Estimates for ideal, clean interfaces

rhombohedral Bi(01-12) grown on cubic BeS(110) by ML-r²SCAN+rVV10 (remark: this method failed a lab check: work of separation) -> interface separation energy 0.25 J/m^2
tetragonal Mn2Au(001) grown on cubic HfRu(111) by ML-r²SCAN+rVV10 -> interface separation energy 4.03 J/m^2
Pm-3m SrHg(110) on P4/mmm MnIr(110) by ML-r²SCAN+rVV10 -> interface separation energy 2.46 J/m^2
orthorhombic VB(010) grown on rhombohedral GeTe(11-20) by ML-r²SCAN+rVV10 (remark: this method failed a lab check: work of separation) -> interface separation energy 3.39 J/m^2
CuAu-type NbIr(100) grown on orthorhombic InGaN2(010) [wurtzite (10-10)] by ML-r²SCAN+rVV10 (remark: this method failed a lab check: work of separation) -> interface separation energy 3.13 J/m^2
rhombohedral La4Ti3O12(10-14) grown on cubic AgCl(100) by ML-r²SCAN+rVV10 -> interface separation energy 0.8 J/m^2
rhombohedral RbHoSe2(10-11) grown on monoclinic Ba3As14(010) by ML-r²SCAN+rVV10 -> interface separation energy 0.52 J/m^2
α-Ga(100) grown on cubic Nb3Sn(111) by ML-r²SCAN+rVV10 -> interface separation energy 3.33 J/m^2
NiAl(110)/Bi2O3(−101) interface by ML-r²SCAN+rVV10 (remark: this method failed a lab check: a work of adhesion's change between two substrates) -> work of interfacial separation per unit area 1.06 J/m^2
chalcopyrite-type CuPN2(101) grown on orthorhombic Te2SO7(010) by ML-r²SCAN+rVV10 -> interface separation energy 0.85 J/m^2
B2 NdCd(110) grown on AlB2-type YbSi2(10-11) by ML-r²SCAN+rVV10 -> interface separation energy 1.95 J/m^2
cubic Laves phase YRh2(111) grown on tetragonal CoPt(100) by ML-r²SCAN+rVV10 -> interface separation energy 3.92 J/m^2